Machine-learning estimates, not calculations

* bcc Na(100)/orthorhombic BaZnF<sub>4</sub>(010) stack: ML-predicted r²SCAN+rVV10 (remark: this method failed a lab check: work of separation) ideal work of separation (W<sub>sep</sub>) 0.52 J/m²
* PbFCl-type BaHCl(001)/cubic HfO<sub>2</sub>(111) stack: ML-predicted r²SCAN+rVV10 ideal work of separation (W<sub>sep</sub>) 0.35 J/m²
* P63/mmc CuS(0001) on Pnma PbCl2(001): ML-predicted r²SCAN+rVV10 (remark: this method failed a lab check: work of separation) ideal work of separation (W<sub>sep</sub>) 0.43 J/m²
* fcc Al(111)/monoclinic NbSb<sub>2</sub>(20-1) stack: ML-predicted r²SCAN+rVV10 ideal work of separation (W<sub>sep</sub>) 1.36 J/m²